These calculated values have been blurred a little, so none is exact

Crystal  Space group  System  Functional  Remark  Result
beta-Ga₂O₃  C2/m  (Gaᵢ + C_O) complex  approximate HSE06 hybrid DFT  -  pairing energy for neutral pair from neutral constituents (> 0 is attractive) 3.22 eV
α-Al₂O₃  R-3c  (V_O + Ca_Al) complex  approximate HSE06 hybrid DFT  -  pairing energy for (Ca_Al-V_O)× from Ca_Al′ + V_O• (> 0 is attractive) 1.85 eV
m-HfO₂  -  (Lu_Hf + Ca_Hf) complex  approximate HSE06 hybrid DFT  the host may rearrange around Ca_Hf–Lu_Hf(+2); the host may rearrange around Ca_Hf(0)  pairing energy for (Ca_Hf-Lu_Hf)•• from Ca_Hf× + Lu_Hf• + h⁺ (> 0 is attractive) 0.85 eV
α-quartz SiO₂  P3₂21  (As_Si + Al_Si) complex  approximate HSE06 hybrid DFT  -  pairing energy for (Al_Si-As_Si)• from Al_Si× + As_Si• (> 0 is attractive) 0.63 eV
monoclinic ZrO2  P21/c  F on O's site next to Sr on Zr's site  approximate HSE06 hybrid DFT  the host may rearrange around F_O–Sr_Zr(+2); the host may rearrange around Sr_Zr(+2)  pairing energy for Fermi level at the host's own trapped hole's level (> 0 is attractive) 0.33 eV
2H-MoS₂  -  (Hᵢ + P_S) complex  approximate HSE06 hybrid DFT  -  pairing energy for (P_S-Hᵢ)× from P_S′ + Hᵢ• (> 0 is attractive) 1.74 eV
zinc-blende CdTe  F-43m  (Hᵢ + Hᵢ) complex  approximate HSE06 hybrid DFT  -  pairing energy for Fermi energy at the valence band edge (> 0 is attractive) -0.22 eV
bixbyite Y₂O₃  -  (Zr_Y + Ca_Y) complex  approximate HSE06 hybrid DFT  -  pairing energy for (Ca_Y-Zr_Y)× from Ca_Y′ + Zr_Y• (> 0 is attractive) 0.49 eV
zinc-blende GaAs  -  (Si_As + Mg_Ga) complex  approximate HSE06 hybrid DFT  -  pairing energy for Fermi energy at the conduction band edge (> 0 is attractive) -0.7 eV
diamond-cubic Ge  Fd-3m  Ga on Ge's site next to Si on Ge's site  approximate HSE06 hybrid DFT  -  pairing energy for (Ga_Ge-Si_Ge)′ from Ga_Ge′ + Si_Ge× (> 0 is attractive) -0.1 eV
3C-GaP  -  (V_P + Zn_Ga) complex  approximate HSE06 hybrid DFT  v_P can rearrange into a lower defect  pairing energy for (Zn_Ga-V_P)′ from Zn_Ga′ + V_P× (> 0 is attractive) 0.53 eV
c-In₂O₃  -  (V_O + Ti_In) complex  approximate HSE06 hybrid DFT  -  pairing energy for (Ti_In-V_O)••• from Ti_In• + V_O•• (> 0 is attractive) -0.31 eV
hexagonal La2O3  P-3m1  Hf on La's site next to N on O's site  approximate HSE06 hybrid DFT  a level of Hf_La–N_O(-1) may be missing; a level of Hf_La(0) may be missing  pairing energy for (Hf_La-N_O)′ from Hf_La× + N_O′ (> 0 is attractive) 0.89 eV
hafnon (HfSiO₄)  -  (N_O + Al_Si) complex  approximate HSE06 hybrid DFT  -  pairing energy for (Al_Si-N_O)••• from Al_Si′ + N_O•••• (> 0 is attractive) 4.26 eV
ZrSiO4  I41/amd  N on O's site next to a vacancy of O  approximate HSE06 hybrid DFT  -  pairing energy for (N_O-V_O)•• from N_O× + V_O•• (> 0 is attractive) 0.41 eV
Si₂N₂O  Cmc2₁  (O_N + C_N) complex  approximate HSE06 hybrid DFT  C_N–O_N(0) has rearranged away from the named sites  pairing energy for (C_N-O_N)× from C_N′ + O_N• (> 0 is attractive) 1.02 eV
rutile GeO2  P42/mnm  Ga on Ge's site next to Si on Ge's site  approximate HSE06 hybrid DFT  -  pairing energy for (Ga_Ge-Si_Ge)• from Ga_Ge× + Si_Ge× + h⁺ (> 0 is attractive) -0.11 eV
C  Fd-3m  Be on C's site next to a vacancy of C  approximate HSE06 hybrid DFT  -  pairing energy for Fermi energy at mid-gap (> 0 is attractive) 3.34 eV
wurtzite GaN  -  (C_N + B_Ga) complex  approximate HSE06 hybrid DFT  -  pairing energy for neutral pair from neutral constituents (> 0 is attractive) 0.45 eV
MgO  Fm-3m  (F_O + F_O) complex  approximate HSE06 hybrid DFT  -  pairing energy for Fermi energy at mid-gap (> 0 is attractive) -0.64 eV
α-BeO  -  (V_Be + Li_Be) complex  approximate HSE06 hybrid DFT  Li_Be–v_Be can rearrange into a lower defect  pairing energy for (Li_Be-V_Be)× from Li_Be′ + V_Be• (> 0 is attractive) 1.33 eV
4H-SiC  -  (P_C + Ge_Si) complex  approximate HSE06 hybrid DFT  -  pairing energy for neutral pair from neutral constituents (> 0 is attractive) -0.14 eV